The (20-21) face of strontium (space group P6<sub>3</sub>/mmc) was studied in ML-DFT-r2SCAN, where its workfunction equals 2.59 eV.

The (111) surface of Pt3Co (space group Pm-3n) was studied in ML-DFT-r2SCAN, where its workfunction equals 5.26 eV.

The (210) face of ScNi<sub>3</sub>H (space group Pm-3m) was studied in ML-DFT-PBEsol, where its workfunction equals 4.13 eV.

Within ML-DFT-r2SCAN, the (001) surface of InTi8C4 (space group I4/m) is found to have a workfunction of 3.84 eV.